Estimated by a model fitted to DFT

Formula; Theory; Remark; Work of separation W_sep [J/m²]
PtSe2(0001) on a Sn(101) substrate; estimated r²SCAN+rVV10; -; 0.6
Cmcm CrB(021) on P4/mmm MnPt(101); estimated r²SCAN+rVV10; -; 4.77
Bi2O3(−101) covered by Ir(001); estimated r²SCAN+rVV10; this method failed a lab check: a work of adhesion's change between two substrates; 1.61
Ta6S(10-1) on a Zn(10-10) substrate; estimated r²SCAN+rVV10; -; 2.42
VN(100) on a hexagonal GaN(10-10) substrate; estimated r²SCAN+rVV10; this method failed a lab check: work of separation; 1.59
Os(0001) on a ThNi2(10-11) substrate; estimated r²SCAN+rVV10; -; 4.22
Bi2O2Se(101) on a SrCuAs(0001) substrate; estimated r²SCAN+rVV10; -; 1.35
ScSb(100) on a Na4OI2(001) substrate; estimated r²SCAN+rVV10; this method failed a lab check: work of separation; 0.25
P63/mmc Mg(10-10) on Pnma Sr2Si(001); estimated r²SCAN+rVV10; this method failed a lab check: work of separation; 0.99
F-43m ZnS(110) on R-3m BaNiF6(10-10); estimated r²SCAN+rVV10; -; 0.28
LiRhO2(0001) on a Cu2O(111) substrate; estimated r²SCAN+rVV10; -; 0.99
ZrSiSe(001) on a PbTe(100) substrate; estimated r²SCAN+rVV10; this method failed a lab check: work of separation; 0.33